## Ba0.76Al0.13Zr0.11O1.18 glass
ML-r2SCAN+rVV10 results
remark: a learned potential made the glass
mass density ρm: 5.3 g/cm^3

## Zn0.85Si0.15O1.15 glass
ML-r2SCAN+rVV10 results
remark: a learned potential made the glass
mass density ρm: 4.9 g/cm^3

## glassy Ni0.58Mo0.23Hf0.19
ML-r2SCAN results
remark: a learned potential made the glass
mass density ρm: 11.0 g/cm^3

## glassy Ti0.51B0.29Fe0.18Al0.02
ML-r2SCAN results
remark: a learned potential made the glass
mass density ρm: 5.1 g/cm^3

## glassy Mo0.71Ga0.22Co0.07
ML-r2SCAN results
remark: a learned potential made the glass
mass density ρm: 9.4 g/cm^3

## amorphous Hf80Sr20 oxynitride with 51% N
ML-r2SCAN+rVV10 results
remark: a learned potential made the glass
mass density ρm: 8.7 g/cm^3

## amorphous Co58Sb20Ti22
ML-r2SCAN results
remark: a learned potential made the glass
mass density ρm: 7.7 g/cm^3

## glassy Fe0.58Co0.25B0.17
ML-r2SCAN results
remark: a learned potential made the glass
mass density ρm: 7.7 g/cm^3

## Si0.42Ti0.23Ta0.19Al0.16 glass
ML-r2SCAN results
remark: a learned potential made the glass
mass density ρm: 6.7 g/cm^3

## S0.57Ge0.29Te0.14 glass
ML-r2SCAN+rVV10 results
remark: a learned potential made the glass
mass density ρm: 3.2 g/cm^3

## Al0.51Mg0.27Ti0.22O1.48 glass
ML-r2SCAN+rVV10 results
remark: a learned potential made the glass
mass density ρm: 3.3 g/cm^3

## amorphous Mg38Fe38B13Ta11
ML-r2SCAN results
remark: a learned potential made the glass
mass density ρm: 5.6 g/cm^3